According to ML-DFT (r2SCAN), MgPt on amorphous HfO2 (remark: a learned potential made the glass; this method failed a lab check) has an EWF of 3.8 eV.

According to ML-DFT (r2SCAN), Au3PdSr4 (#25) has a shear modulus of 20 GPa.

According to ML-DFT (r2SCAN), amorphous Ti51Si45Ni4 oxide (remark: a learned potential made the glass) has a static relative permittivity ε_r of 10.

According to ML-r²SCAN+U and HSE06, Ca3Fe2(SeO3)6 (R-3c) has a static dielectric constant of 9.

At the ML-DFT (r2SCAN) level, crystalline Tc3RuC4 on amorphous Al2O3 with 2 O/nm² between them (remark: a learned potential made the glass) shows an unrelaxed work of adhesion of 2.0 J/m².

According to ML-r²SCAN, quasi-harmonic to first order, C3MoZr2 (#194) has an α_V/3 at 300 K (r2SCAN) of 5 10⁻⁶/K.

At the ML-hybrid DFT (HSE06) level, In2Se4Sr (#66) shows a predicted electronic band gap of 2.6 eV.

According to ML-DFT (r2SCAN), Au5Ga5Pt2 (#71) has a shear modulus of 27 GPa.

According to ML-HSE06+SOC, Al0.25Ga0.75As/GaAs on GaAs0.875P0.125(001) (remark: this method failed a lab check) has a ΔE_c (GaAs relative to Al0.25Ga0.75As) of -0.2 eV.

At the ML-r²SCAN+rVV10 level, Zr(0001) on Sr2TiO4(001) (K2NiF4 structure) (remark: this method failed a lab check) shows a reversible work per unit area to separate the interface into two free surfaces of 1.7 J/m².

According to ML-r²SCAN, quasi-harmonic to first order, P5ScTi4 (#164) has an α_V/3 at 300 K (r2SCAN) of 9 10⁻⁶/K.

At the ML-DFT (r2SCAN) level, Pd2Pt3V (#65) shows an intraband plasma frequency of 4.1 eV.